Zr3IrS8 bilayer by ML-r2SCAN+rVV10 (remark: this method failed a lab check) -> work of separation 0.32 J/m²
NbF4 bilayer by ML-r2SCAN+rVV10 (remark: this method failed a lab check) -> work of separation 0.43 J/m²
bilayer NiAs by ML-r2SCAN+rVV10 (remark: this method failed a lab check) -> work of separation 0.49 J/m²
VNi2Te2 bilayer by ML-r2SCAN+rVV10 (remark: this method failed a lab check) -> work of separation 0.38 J/m²
NaB(OH)4 bilayer by ML-r2SCAN+rVV10 (remark: this method failed a lab check) -> work of separation 0.56 J/m²
SrCl2O4 bilayer by ML-r2SCAN+rVV10 (remark: this method failed a lab check) -> work of separation 0.32 J/m²
LiB(OH)4 bilayer by ML-r2SCAN+rVV10 (remark: this method failed a lab check) -> work of separation 0.57 J/m²
Ti2PSe2 bilayer by ML-r2SCAN+rVV10 (remark: this method failed a lab check) -> work of separation 0.37 J/m²
PbBi2Te4 bilayer by ML-r2SCAN+rVV10 (remark: this method failed a lab check) -> work of separation 0.31 J/m²
HfNI bilayer by ML-r2SCAN+rVV10 (remark: this method failed a lab check) -> work of separation 0.28 J/m²
Er2CCl2 bilayer by ML-r2SCAN+rVV10 (remark: this method failed a lab check) -> work of separation 0.23 J/m²
CaB2N2H10 bilayer by ML-r2SCAN+rVV10 (remark: this method failed a lab check) -> work of separation 0.28 J/m²
Mg(OH)2 bilayer by ML-r2SCAN+rVV10 (remark: this method failed a lab check) -> work of separation 0.55 J/m²
BaSnF4 bilayer by ML-r2SCAN+rVV10 (remark: this method failed a lab check) -> work of separation 0.32 J/m²
bilayer RuS2 by ML-r2SCAN+rVV10 (remark: this method failed a lab check) -> work of separation 0.45 J/m²
Al2Si4O11 bilayer by ML-r2SCAN+rVV10 (remark: this method failed a lab check) -> work of separation 0.24 J/m²
CdCl2O6 bilayer by ML-r2SCAN+rVV10 (remark: this method failed a lab check) -> work of separation 0.34 J/m²
NaAuBr4 bilayer by ML-r2SCAN+rVV10 (remark: this method failed a lab check) -> work of separation 0.22 J/m²
ZrCl2 bilayer by ML-r2SCAN+rVV10 (remark: this method failed a lab check) -> work of separation 0.25 J/m²
AsSe2 bilayer by ML-r2SCAN+rVV10 (remark: this method failed a lab check) -> work of separation 0.30 J/m²
bilayer NbTe2 by ML-r2SCAN+rVV10 (remark: this method failed a lab check) -> work of separation 0.45 J/m²
CrSe bilayer by ML-r2SCAN+rVV10 (remark: this method failed a lab check) -> work of separation 0.41 J/m²
bilayer Bi2TeS2 by ML-r2SCAN+rVV10 (remark: this method failed a lab check) -> work of separation 0.28 J/m²
Ta2Te bilayer by ML-r2SCAN+rVV10 (remark: this method failed a lab check) -> work of separation 0.52 J/m²
SiAsSe bilayer by ML-r2SCAN+rVV10 (remark: this method failed a lab check) -> work of separation 0.26 J/m²
MoO3 bilayer by ML-r2SCAN+rVV10 (remark: this method failed a lab check) -> work of separation 0.38 J/m²
NbCoTe2 bilayer by ML-r2SCAN+rVV10 (remark: this method failed a lab check) -> work of separation 0.37 J/m²
VO(OH)2 bilayer by ML-r2SCAN+rVV10 (remark: this method failed a lab check) -> work of separation 0.93 J/m²
FeBr2 bilayer by ML-r2SCAN+rVV10 (remark: this method failed a lab check) -> work of separation 0.21 J/m²
GeAcSb2Se6 bilayer by ML-r2SCAN+rVV10 (remark: this method failed a lab check) -> work of separation 0.32 J/m²
La2I5 bilayer by ML-r2SCAN+rVV10 (remark: this method failed a lab check) -> work of separation 0.22 J/m²
HfTiSe4 bilayer by ML-r2SCAN+rVV10 (remark: this method failed a lab check) -> work of separation 0.31 J/m²